Surrogate-model predictions for materials that may not exist (not simulated directly):

Si39S45Se16 glass by ML-r2SCAN+D3 (remark: a learned potential made the glass) → predicted gap without tail states 2.7 eV
NiSi2 (111)–h-BN monolayer interface by ML-r2SCAN+rVV10 → unrelaxed work of separation 0.3 J/m²
Sr0.43Si0.29Sc0.21Y0.07O0.953N0.318 glass by an ML model of a learned potential → density 3.9 g/cm³
Ra3WO6 (C2/m), (001) surface, from the bulk band edges by ML-r2SCAN → ionization energy 3.0 eV
InP/In0.3125Al0.6875As0.5Sb0.5 on InP(001) by ML-HSE06 with spin–orbit coupling (remark: this method failed a lab check) → electron barrier from the first layer into the second 0.7 eV
Ca3Cu27Pt2O48 (Im-3, cubic) by ML-r2SCAN → shear modulus 86 GPa
40Al2O3-36Nb2O5-24Ta2O5 glass (mol%) by ML-r2SCAN+rVV10 (remark: a learned potential made the glass) → density 4.9 g/cm³
CsPd3Tl2 (P6mm, hexagonal) by ML-r2SCAN → predicted band gap 0.0 eV
CoInAl2 (Cmcm), neutral Co vacancy, Co-rich by ML-r2SCAN → formation energy 1.4 eV
bilayer CoS2 by ML-r2SCAN+rVV10 (remark: this method failed a lab check) → work of separation 0.71 J/m²
PtGaSe (P2) by ML-r2SCAN → shear modulus 56 GPa
BaZnOS (P6_3mc, hexagonal) by ML-r2SCAN → electronic permittivity 4.5
P4/nmm PaAs2(001) on F-43m AlSb(100) by ML-r2SCAN+rVV10 with HSE06 band edges (remark: this method failed a lab check) → electron barrier 1.3 eV
InP (001)/ZrZn2 interface by ML-r2SCAN → interface energy -0.2 J/m²
CaPd2Sb2 (I4/mmm), (101) surface by ML-r2SCAN → work function 3.5 eV
In0.5625Al0.4375As0.375Sb0.625/GaSb interface, strained to AlAs0.5Sb0.5 (001) by ML-HSE06 with spin–orbit coupling (remark: this method failed a lab check) → electron barrier from the first layer into the second 0.1 eV